Estimated by a model fitted to DFT

When R-3m Ba3P2O8(0001) on R-3m Sr3V2O8(0001) is calculated with ML-r2SCAN+rVV10, the ideal work of separation is 1.44 J/m2.

When cubic Ag(111) on orthorhombic RuSb2(010) is calculated with ML-r2SCAN+rVV10 (remark: this method failed a lab check: work of separation), the ideal work of separation is 1.4 J/m2.

When R-3m LaCuO2(01-12) on Pnma GeSe(100) is calculated with ML-r2SCAN+rVV10, the ideal work of separation is 0.61 J/m2.

We ran ML-r2SCAN+rVV10 on cubic ScPt(110) on cubic ErMg(111) and found that its ideal work of separation is 2.53 J/m2.

When orthorhombic ZrSi(010) on orthorhombic HfSi(110) is calculated with ML-r2SCAN+rVV10, the ideal work of separation is 2.58 J/m2.

We ran ML-r2SCAN+rVV10 on cubic HfB12(100) on orthorhombic Cr3C(011) and found that its ideal work of separation is 5.21 J/m2.

When P4/mmm CoPt(001) on P6/mmm ZrB2(10-11) is calculated with ML-r2SCAN+rVV10, the ideal work of separation is 4.2 J/m2.

We ran ML-r2SCAN+rVV10 on rhombohedral MgAl2Se4(0001) on hexagonal ZnO(0001)B and found that its ideal work of separation is 0.4 J/m2.

When cubic K(100) on monoclinic Ta2Te3(20-1) is calculated with ML-r2SCAN+rVV10, the ideal work of separation is 0.8 J/m2.

We ran ML-r2SCAN+rVV10 on the Zn(0001)–NaF(110) interface (remark: this method failed a lab check: a work of adhesion's change between two substrates) and found that its ideal work of separation is 0.53 J/m2.

We ran ML-r2SCAN+rVV10 on the Ce(001)–LiTaO3(10−10) interface (remark: this method failed a lab check: a work of adhesion's change between two substrates) and found that its ideal work of separation is 1.79 J/m2.

We ran ML-r2SCAN+rVV10 on cubic TaRuSb(100) on cubic CdS(110) and found that its ideal work of separation is 1.45 J/m2.